Values estimated by a neural network (not calculations)

ML-r²SCAN run on Y₃Co₁₁B₄ (P6/mmm) finished: energy of cohesion = 5.24 eV/atom
ML-r2SCAN+U shifted to the HSE06 gap run on CaMg₂NiSb₄O₁₄ (P2₁/c) finished: Abbe no. = 33.3
ML-r²SCAN run on ThCuPO (P4/nmm) finished: Poisson ratio (ν) = 0.269
ML-r2SCAN and r2SCAN+rVV10 run on CsCeScS₅ (Cmcm) finished: n = 2.53
ML-r²SCAN run on Sc₂Re₃ (Cmce) finished: reflectivity at 650 nm = 59.3 %
ML-r²SCAN run on HfPt₇Si₂ (I4/mmm) finished: electronic DOS at the Fermi energy = 0.225 per eV per atom
ML-HSE06+D3 run on Sr₂Sb₃O₉F (R3̄) finished: estimated minimum vertical gap between the valence and conduction bands = 4.14 eV
ML-r2SCAN+U shifted to the HSE06 gap run on Sc₂MgFeO₆ (R3) finished: optical anisotropy Δn in the long-wavelength limit = 0.237
ML-r2SCAN+U run on CoRhAsO6 (P-31c) finished: c_V(298 K) = 0.482 J g⁻¹ K⁻¹
ML-r²SCAN run on Ti₅CrMo₆ (Immm) finished: L* = 80.3
ML-r2SCAN+U run on Cu₂MgHfO₄ (C2/m) finished: J_s = 0.004 T
ML-r2SCAN+U run on CsBiFeNbO₆ (C2) finished: maximum on-site magnetic moment = 3.84 μB
ML-r2SCAN+U run on Mn₃Co₃W₂O₁₂ (R3̄) finished: dE_g/dP = -19 meV/GPa
ML-r²SCAN run on Al₅Si (P4/mmm) finished: smallest principal Drude plasma energy ħω_p = 9.64 eV
ML-r2SCAN+rVV10 run on NaSn2(PO4)3 (P21/c) finished: energy of cohesion = 5.24 eV/atom
ML-r²SCAN run on Ca₂BiTaO₆ (R3) finished: largest thickness-shear coupling k² = 15.8 %
ML-r2SCAN+U run on Sr6AlMo3O14 (C2) finished: A_U = 0.157
ML-r2SCAN+U shifted to the HSE06 gap run on NiCr₃(OH)₆Br₂ (R3̄m) finished: direct absorption coefficient at 589 nm = 0.0 per μm
ML-r2SCAN+rVV10 run on SiC3F16 (Fmm2) finished: dE_g/dP = 97 meV/GPa
ML-r²SCAN run on DyNiIn₂ (Cmcm) finished: reflectivity at 633 nm = 54.1 %
ML-r2SCAN with spin–orbit coupling run on Zr2TiSnBi2O12 (Cmm2) finished: spin splitting Δ_CB = 0.0 meV
ML-r2SCAN+rVV10 run on C₁₂H₁₆Cl₂N₂Na₂O₇S₂ (C2) finished: m*_DOS (electrons) = 8.0 m_e
ML-r2SCAN+rVV10 run on C₅H₄FeN₃O (Pnma) finished: phonon cutoff frequency = 3227 cm^-1
ML-r2SCAN with HSE06 band edges run on LuF3 (R-3c), interstitial F, in the growth that favours it most (remark: further charges may be stable) finished: formation energy (charge +1, Fermi level at VBM) = 1.09 eV